The (100) facet of Y2Sn2Pr (No. 129) was studied in ML-DFT-r2SCAN, where its isotropic surface stress f (tensile positive) equals 0.86 N/m.

Within ML-DFT-r2SCAN, the (110) surface of LiCdAs (F-43m) is found to have an isotropic surface stress f (tensile positive) of 0.26 N/m.

Within ML-DFT-r2SCAN, the (11-21) facet of Co2N (No. 162) is found to have an isotropic surface stress f (tensile positive) of 1.91 N/m.

Within ML-DFT-r2SCAN, the (100) surface of CaNiP2O7 (P21/c) is found to have an isotropic surface stress f (tensile positive) of 0.25 N/m.